Estimates, from a fitted model

For each compound: ML-estimated formation enthalpy [eV/atom]; ML-estimated thermal conductivity κ [W/(m K)]; ML-estimated coefficient of linear thermal expansion [10⁻⁶/K]; ML-estimated bulk modulus [GPa]
MgPt2 = -0.60, 42.7, 10.8, 174
YFeSe3 = -1.23, 1.55, 13.8, 56
BaInNi2P3 = -0.71, 18.4, 12.1, 77
Pt4O = -0.05, 21.0, 7.2, 242
AsGaS4 = -0.42, 2.74, 12.4, 22.2
BiCCl$_4$N = -0.48, 0.78, 25.4, 14.3
KIn$_5$S$_8$ = -0.87, 1.66, 14.5, 49.1
scandium iodide (ScI$_3$) = -1.40, 1.24, 24.7, 13.9